crystal  symmetry  method  remark  result
BiInTe2  Pmmn  ML-r²SCAN+rVV10  -  estimated band gap 0.00 eV
amorphous Al61As34Ta5 oxide  -  ML-r2SCAN meta-GGA  a learned potential made the glass  estimated gap with tail states 3.74 eV
V$_{2}$C(010) contact on CuBS$_{2}$(110)  -  ML-r²SCAN+rVV10 with HSE06 band edges  this method failed a lab check  electron barrier 1.35 eV
RbMgSbCl6  P-31c  ML-r²SCAN+rVV10  -  mean electron mass 2.63 electron masses